Neural-network predictions.

[ML-r2SCAN] Cs₃Sb₃O₈ (P3̄m1), at 300 K: monoisotopic lattice thermal conductivity = 1.77 W/(m·K)